Surrogate-model predictions

We ran ML-r2SCAN+rVV10 on Hf (101̄1) deposited on TbTe (100) and found that its separation work is 1.84 J/m2.

We ran ML-r2SCAN+rVV10 on TiPtGe (100) deposited on PtAs₂ (100) and found that its separation work is 2.49 J/m2.

When BaZnO₂ (011̄2) deposited on Cu₂HgSiTe₄ (001) is calculated with ML-r2SCAN+rVV10, the separation work is 0.93 J/m2.

We ran ML-r2SCAN+rVV10 on Cd (0001) on top of B-terminated TiB₂ (0001) (remark: this method has passed no lab check, and failed one on pairs that react) and found that its ideal work of separation (W_sep) is 2.11 J/m2.

When KO (010) deposited on ZnO (101̄0) is calculated with ML-r2SCAN+rVV10, the separation work is 0.82 J/m2.

We ran ML-r2SCAN+rVV10 on I4/m Zr5Te4(100) on Fd-3m LaRu2(110) and found that its separation work is 1.78 J/m2.

When PtSn (101̄0) deposited on PdTe (101̄0) is calculated with ML-r2SCAN+rVV10, the separation work is 1.85 J/m2.

When V₃Sb (111) deposited on MoSi₂ (110) is calculated with ML-r2SCAN+rVV10, the separation work is 4.01 J/m2.